Neural-network predictions for possibly hypothetical materials (not first-principles results):

With ML-r2SCAN, we obtain for Mn3RhC [No. 63] a reflectance (550 nm) of 54.5 %.

With ML-r2SCAN, we obtain for ScRu2Ge10 [No. 63] a reflectance (550 nm) of 55.7 %.

With ML-r2SCAN, we obtain for Cu5HfRh4 [No. 123] a reflectance (550 nm) of 58.3 %.

With ML-r2SCAN, we obtain for Ca2Au4InSi3 [No. 115] a reflectance (550 nm) of 47.2 %.

Calculations on Ru3Rh5 [No. 165] with ML-r2SCAN yield a reflectance (550 nm) of 78.7 %.

With ML-r2SCAN, we obtain for LaScCu3 [No. 63] a reflectance (550 nm) of 57.5 %.

With ML-r2SCAN, we obtain for LaMg2Ga4 [No. 15] a reflectance (550 nm) of 56.5 %.

With ML-r2SCAN, we obtain for Ca3SeCo2 [C2/m] a reflectance (550 nm) of 36.4 %.